{"compound": "AlIn2Zn2PdHf3", "space_group": "Amm2, #38", "method": "ML-r2SCAN", "imaginary part of the relative permittivity at 633 nm": 23}
{"compound": "Au10Cu2Ba", "space_group": "Fmmm, #69", "method": "ML-r2SCAN", "imaginary part of the relative permittivity at 633 nm": 12}
{"compound": "In6MgSr", "space_group": "Amm2, #38", "method": "ML-r2SCAN", "imaginary part of the relative permittivity at 633 nm": 21}
{"compound": "Ni9Fe2Mn6As5", "space_group": "C2/m, #12", "method": "ML-r2SCAN", "imaginary part of the relative permittivity at 633 nm": 20}